Surrogate-model predictions

| Crystal | Functional | Remark | Work of separation [J/m²] |
|---|---|---|---|
| Zr(0001) on W-ended W2B(001) (CuAl2 structure) | estimated r2SCAN+rVV10 | this method has passed no lab check, and failed one on pairs that react | 5.02 |
| GaAs(111)B (F-43m) on a BeTe(111)B (F-43m) substrate | estimated r2SCAN+rVV10 | - | 0.97 |
| NiSi<sub>2</sub>(111) (Fm-3m) on a BAs(111)B (F-43m) substrate | estimated r2SCAN+rVV10 | this method failed a lab check: work of separation | 1.84 |
| BN(0001) (P6<sub>3</sub>/mmc) on a CdF<sub>2</sub>(111) (Fm-3m) substrate | estimated r2SCAN+rVV10 | - | 0.34 |
| Pm-3m Ba3SnO(100) on I4/m Zr5Te4(110) | estimated r2SCAN+rVV10 | - | 1.12 |
| TaRu(110) (P4/mmm) on a Ti<sub>2</sub>AlC(0001) (P6<sub>3</sub>/mmc) substrate | estimated r2SCAN+rVV10 | - | 5.12 |
| InAs(100) (F-43m) on a SnO(001) (P4/nmm) substrate | estimated r2SCAN+rVV10 | - | 0.34 |
| PtSi(101) (Pnma) on a TaGe<sub>2</sub>(10-11) (P6<sub>2</sub>22) substrate | estimated r2SCAN+rVV10 | - | 2.54 |
| CoGe(001) (C2/m) on a LuS(100) (Fm-3m) substrate | estimated r2SCAN+rVV10 | - | 2.83 |
| Mo<sub>2</sub>B(101) (I4/mcm) on a HfSiO<sub>4</sub>(101) (I4<sub>1</sub>/amd) substrate | estimated r2SCAN+rVV10 | this method failed a lab check: work of separation | 2 |
| TiC(100) (Fm-3m) on a HoAuSn(110) (F-43m) substrate | estimated r2SCAN+rVV10 | this method failed a lab check: work of separation | 2 |
| YGe<sub>3</sub>(001) (Cmcm) on an IrGe(001) (Pnma) substrate | estimated r2SCAN+rVV10 | - | 2.19 |
| HfB<sub>2</sub>(10-11) (P6/mmm) on a TiW(110) (Fd-3m) [bcc (110)] substrate | estimated r2SCAN+rVV10 | - | 4.73 |
| Hf<sub>3</sub>Al<sub>3</sub>C<sub>5</sub>(0001) (P6<sub>3</sub>/mmc) on a V<sub>2</sub>B<sub>3</sub>(010) (Cmcm) substrate | estimated r2SCAN+rVV10 | - | 3.65 |
| ZnSe(110) (F-43m) on a Cu<sub>2</sub>CdGeSe<sub>4</sub>(001) (I-42m) substrate | estimated r2SCAN+rVV10 | - | 0.34 |
| Pnma LaScO3(001) on Cmc21 Sr2Nb2O7(010) | estimated r2SCAN+rVV10 | - | 1.23 |
| TiSi<sub>2</sub>(021) (Cmcm) on a Ca(111) (Fm-3m) substrate | estimated r2SCAN+rVV10 | - | 2.27 |
| Mo<sub>2</sub>C(111) (Pbcn) on a Si<sub>2</sub>N<sub>2</sub>O(110) (Cmc2<sub>1</sub>) substrate | estimated r2SCAN+rVV10 | this method failed a lab check: work of separation | 2.31 |
| LaMg(100) (Pm-3m) on a SrNb<sub>2</sub>O<sub>6</sub>(011) (P2<sub>1</sub>/c) substrate | estimated r2SCAN+rVV10 | this method failed a lab check: work of separation | 1.42 |
| P63/mmc NiSb(0001) on P-3m1 CaMg2As2(10-11) | estimated r2SCAN+rVV10 | this method failed a lab check: work of separation | 1.57 |
| ScGe(001) (Cmcm) on a ZnSiN<sub>2</sub>(010) (Pna2<sub>1</sub>) substrate | estimated r2SCAN+rVV10 | this method failed a lab check: work of separation | 2.09 |
| P63/mmc Pt2Si3(0001) on Pm-3m SrTiO3(100) | estimated r2SCAN+rVV10 | this method failed a lab check: work of separation | 1.42 |
| Hf<sub>3</sub>Si<sub>2</sub>(100) (P4/mbm) on an YCu<sub>5</sub>(0001) (P6/mmm) substrate | estimated r2SCAN+rVV10 | - | 3.51 |
| Ir<sub>3</sub>Si(101) (I4/mcm) on a Ti<sub>2</sub>N(210) (P4<sub>2</sub>/mnm) substrate | estimated r2SCAN+rVV10 | - | 5.16 |
| Fm-3m Au(100) on Fm-3m KH(110) | estimated r2SCAN+rVV10 | this method failed a lab check: work of separation | 1.15 |
| Cu<sub>6</sub>Sn<sub>5</sub>(001) (C2/c) on a LuRh<sub>2</sub>(100) (Fd-3m) substrate | estimated r2SCAN+rVV10 | - | 3.39 |
| Tl(0001)/C49-structured TiSi<sub>2</sub>(111) | estimated r2SCAN+rVV10 | this method has passed no lab check, and failed one on pairs that react | 1.15 |
| I4/mmm Ba2PbO4(112) on R3m GeTe(11-20) | estimated r2SCAN+rVV10 | - | 0.89 |
| Cu<sub>3</sub>Ge(100) (Pmmn) on a Ga(100) (Cmce) substrate | estimated r2SCAN+rVV10 | - | 1.82 |
| NiAl(110)/Ta<sub>2</sub>C(0001) | estimated r2SCAN+rVV10 | this method has passed no lab check, and failed one on pairs that react | 4.5 |
| CsICl<sub>2</sub>(01-12) (R-3m) on a Rb<sub>2</sub>PtS<sub>2</sub>(011) (Immm) substrate | estimated r2SCAN+rVV10 | - | 0.33 |
| Na<sub>2</sub>HgO<sub>2</sub>(001) (I4/mmm) on a WSe<sub>2</sub>(0001) (P6<sub>3</sub>/mmc) substrate | estimated r2SCAN+rVV10 | - | 0.29 |